Predictions of a model fitted to DFT for possibly hypothetical materials (not simulated directly):

At the ML-r²SCAN level, Ca2Ag3Au4 in Fmmm shows an incompressibility of 85 GPa. At the ML-r²SCAN level, LiGaO$_2$ (lithium gallate) in R-3m (at a temperature of 300 K) shows a lattice thermal conductivity κ$_l$ in the absence of isotopic disorder of 11 W m⁻¹ K⁻¹. According to ML-r²SCAN, amorphous Al54Si40La6 oxide (remark: a learned potential made the glass) has a predicted gap with tail states of 4.3 eV. According to ML-HSE06 + SOC, Al0.125Ga0.875As0.5625P0.4375/Si on GaAs(110) (remark: this method failed a lab check) has a CBO (second layer − the first layer) of -0.6 eV. At the ML-r²SCAN level, LiCaLa$_2$AlO$_6$ in P2$_1$ shows an effective mass of electrons of 1.8 m0. At the ML-r²SCAN level, a-Si$_{0.43}$Ta$_{0.3}$Sc$_{0.21}$Ti$_{0.06}$O$_{2.045}$ (remark: a learned potential made the glass) shows a predicted gap with tail states of 3.6 eV. At the ML-r²SCAN level, Ba$_3$NiPd in R3 shows a predicted energy band gap of 0.0 eV. According to ML-r2SCAN+rVV10, the (201) surface of Ba2Y2MnPdSe6 in Pmmn has a surface energy of 0.7 J m⁻². According to ML-r²SCAN, the (101) surface of TmPdAs in Pnma has a surface energy of 1.3 J m⁻². According to ML-r²SCAN, SrLa2V2Ni5Pt4 in Pm has a plasma frequency of 2.1 eV. At the ML-DD-r2SCANH with spin-orbit coupling level, Ag3BiS3 in R3c shows a predicted energy band gap of 1.5 eV. At the ML-r²SCAN level, amorphous Si82Ta18 oxide (remark: a learned potential made the glass) shows a predicted gap with tail states of 4.4 eV.